Estimates for ideal, clean interfaces

formula	method	remark	separation work [J/m^2]
P4/mbm Hf3Si2(100) on Fm-3m Pb(110)	surrogate r²SCAN+rVV10	-	2.17
Fm-3m NaCl(110) on Pna21 MgGeN2(010)	surrogate r²SCAN+rVV10	-	0.67
trigonal Ta2C(01-11) on cubic PbS(100)	surrogate r²SCAN+rVV10	this method failed a lab check: work of separation	1.98
cubic Ag(100) on orthorhombic Ba2PdF6(100)	surrogate r²SCAN+rVV10	this method failed a lab check: work of separation	0.58
tetragonal SrHCl(001) on cubic Rb2Se(111)	surrogate r²SCAN+rVV10	-	0.14
tetragonal SrTiN2(001) on trigonal AgScSe2(10-14)	surrogate r²SCAN+rVV10	-	0.99
Pm-3m ZrIr3(110) on Pm-3m HfIr3(111)	surrogate r²SCAN+rVV10	-	4.96
cubic Ta(100) on cubic NbC(100)	surrogate r²SCAN+rVV10	-	5.32